formula; theory; electron injection barrier [eV]
Zn (0001) in contact with γ-LiAlO2-structured LiAlO2 (100); ML-r2SCAN+rVV10 with HSE06 band edges; 2.3
Pb(111) on MgF2(101) (rutile structure); ML-r2SCAN+rVV10 with HSE06 band edges; 2.6
AgMg (110) in contact with X2 oxyorthosilicate-structured Y2SiO5 (001); ML-r2SCAN+rVV10 with HSE06 band edges; 2.4
CuAu (101) in contact with Sr-ended orthorhombic perovskite-structured SrHfO3 (101); ML-r2SCAN+rVV10 with HSE06 band edges; 3.0
Cd (0001) in contact with rock salt-structured KBr (110); ML-r2SCAN+rVV10 with HSE06 band edges; 2.3
Cr (110) in contact with GeO2 (110) (rutile type); ML-r2SCAN+rVV10 with HSE06 band edges; 0.7
Ga (010) in contact with thortveitite-structured Y2Si2O7 (110); ML-r2SCAN+rVV10 with HSE06 band edges; 2.4
TiN (001) in contact with scheelite-structured LiYF4 (101); ML-r2SCAN+rVV10 with HSE06 band edges; 2.6
Ni (111) in contact with bismite-structured Bi2O3 (−101); ML-r2SCAN+rVV10 with HSE06 band edges; 1.5
Bi (0001) in contact with rhombohedral perovskite-structured LaAlO3 (10−10); ML-r2SCAN+rVV10 with HSE06 band edges; 2.0
Ti (0001) in contact with paratellurite-structured TeO2 (101); ML-r2SCAN+rVV10 with HSE06 band edges; 1.6
Ru (0001) in contact with fluorite-structured SrF2 (111); ML-r2SCAN+rVV10 with HSE06 band edges; 3.5